ML-PBEsol predicts that Hf$_{3}$ZrN$_{4}$ (I4/mmm) has a DOS at E$_{F}$ of 0.299 per eV per atom.
ML-HSE06 gives Ge$_{O}$ in Bi$_{2}$P$_{4}$O$_{13}$ (C2/c) (remark: further charges may be stable) an E$_{CBM}$ - E(0/+1) of 3.24 eV.